{"formula": "Pd2PTe3", "sg": "P-3m1", "xc": "ML-r2SCAN", "second-order elastic constant C12 [GPa]": 46}
{"formula": "Zn4CdSi5Sb2As8", "sg": "C2", "xc": "ML-HSE06", "reflectance R (hν < Eg)": 0.291}
{"formula": "Fr3AuTi2", "sg": "P21/c", "xc": "ML-r²SCAN+rVV10", "cohesion energy calculated with SO coupling [eV/atom]": 2.76}
{"formula": "CaRu2GeN", "sg": "Cmcm", "xc": "ML-r2SCAN", "reflectivity at 633 nm [%]": 52.8}
{"formula": "ScGa5Ni8SnGe", "sg": "R-3m", "xc": "ML-r2SCAN", "universal anisotropy": 2.76}
{"formula": "Y2MgAl3", "sg": "P63/mmc", "xc": "ML-r2SCAN", "energy of the lowest-lying plasmon [eV]": 13.8}
{"formula": "Y8TmTi3Mn8Ge4", "sg": "P-6m2", "xc": "ML-r2SCAN", "reflectivity at 550 nm [%]": 47.3}
{"formula": "Zn3HfO2F6", "sg": "P2/m", "xc": "ML-DD-r²SCANH with spin-orbit coupling", "DD-r2SCANH minimum direct gap minus fundamental gap [eV]": 0.009}
{"formula": "Ge4H2CsN3O4", "sg": "P21/c", "xc": "ML-r²SCAN+rVV10 shifted to the HSE06 gap", "ideal solar cell efficiency for a 0.5 μm thick absorber with direct absorption only [%]": 0.0}
{"formula": "strontium selenite", "sg": "P21/c", "xc": "ML-r2SCAN", "r²SCAN energy gap without spin-orbit interaction [eV]": 4.85}
{"formula": "K2SbBr5", "sg": "C2", "xc": "ML-r²SCAN+rVV10 shifted to the HSE06 gap", "predicted offset of the absorption onset above the band gap [eV]": 0.178}
{"formula": "MgCd5As6Sb12", "sg": "P1", "xc": "ML-HSEsol", "predicted Eg (with SOC) [eV]": 0.60}
{"formula": "Ba2CaTeO6", "sg": "Fm-3m", "case": "hydrogen interstitial defect (H_i), in the growth that favours it most", "xc": "ML-r²SCAN with HSE06 band edges", "remark": "further charges may be stable", "formation energy (charge -1, Fermi level at VBM) [eV]": 6.37}
{"formula": "Fm-3m LaS(100) on F-43m GaN(110)", "xc": "ML-r²SCAN+rVV10", "shortest film–substrate distance [Å]": 2.44}
{"formula": "Ca3In4B6", "sg": "P-3m1", "xc": "ML-r2SCAN", "smallest eigenvalue of the unscreened plasma frequency tensor [eV]": 2.19}
{"formula": "Fe2Si4O11", "sg": "P4bm", "xc": "ML-r²SCAN+rVV10", "frequency of the highest longitudinal optical (LO) mode at the Γ point [1/cm]": 1247}